Estimated by a model fitted to DFT

1. o-HfO2 (Pca21), tantalum at a hafnium site beside barium on the hafnium site: ML-predicted HSE06 (remark: shallow levels aren't counted) -2/-3 transition level relative to the CBM (downward) 0.61 eV
2. silicon, cobalt interstitial paired with an iron atom at an interstitial site: estimated HSE06 (remark: shallow levels aren't counted) depth of the +2/+1 level below the CBM 0.87 eV
3. wurtzite BeO, interstitial Fe beside Y at a Be site: estimated HSE06 (remark: shallow levels aren't counted) charge transition level (+1/-1) below the conduction band minimum 2.21 eV
4. 3C-SiC (F-43m), nearest-neighbour configuration of a single Ca atom replacing C and a single C atom replacing Si: surrogate HSE06 (remark: shallow levels aren't counted) transition level below conduction band (+1/0) 1.13 eV
5. monoclinic ZrO2, extra, interstitial cobalt atom beside substitutional chlorine on the oxygen sublattice: surrogate HSE06 (remark: shallow levels aren't counted) transition level below conduction band (+6/+4) 5.12 eV
6. rhombohedral perovskite LaAlO3, interstitial H atom adjacent to Zr on the La sublattice: ML-HSE06 (remark: shallow levels aren't counted) 0/-1 thermodynamic level below the CBM 0.1 eV
7. diamond-cubic Ge (Fd-3m), nearest-neighbor pair of substitutional hydrogen on the germanium sublattice and a chlorine atom occupying a germanium site: surrogate HSE06 (remark: shallow levels aren't counted) E_C − ε(0/-1) 0.04 eV
8. MgO (Fm-3m), nearest-neighbour configuration of the Cu-on-Mg substitution and the V_O defect: surrogate HSE06 (remark: shallow levels aren't counted) CBM-referenced depth of ε(+2/+1) 4.38 eV
9. beta-Ga2O3 (C2/m), nearest-neighbor pair of N replacing an O atom and Mo at a Ga site: ML-predicted HSE06 (remark: shallow levels aren't counted) energy of the +4/+2 transition below the conduction band bottom 3.68 eV
10. bixbyite Y2O3, 1NN complex of substitutional Fe on the Y site with the Li_Y substitutional defect: estimated HSE06 (remark: shallow levels aren't counted) energy of the -1/-2 transition below the conduction band bottom 3.92 eV
11. C (Fd-3m), extra, interstitial Cl atom beside substitutional Zr on the C sublattice: ML-HSE06 (remark: shallow levels aren't counted) ε(0/-1) measured down from the conduction band edge 1.07 eV
12. hexagonal La2O3, nearest-neighbour pair of Nb on the La sublattice and Zr substituting for La: ML-predicted HSE06 (remark: shallow levels aren't counted) energy of the +2/+1 transition below the conduction band bottom 1.54 eV
13. β-Si3N4, complex of substitutional In on the Si sublattice and a P atom occupying a Si site: ML-HSE06 (remark: shallow levels aren't counted) distance of the -2/-4 level below the conduction band 0.24 eV
14. CuAu-I ordered InGaAs2 (P-4m2), Ti_In substitutional defect directly beside the Fe_Ga substitutional defect, an ordered alloy: ML-HSE06 (remark: shallow levels aren't counted) +1/0 level below the conduction band minimum 0.53 eV
15. zinc-blende InP, first-neighbour pair formed by an extra O atom between lattice sites and an empty In lattice site: ML-estimated HSE06 (remark: shallow levels aren't counted) E_C − ε(-2/-3) 0.04 eV
16. wurtzite AlN, single Sc atom replacing Al and a single As atom replacing Al side by side: estimated HSE06 (remark: shallow levels aren't counted) distance of the +1/0 level below the conduction band 2.53 eV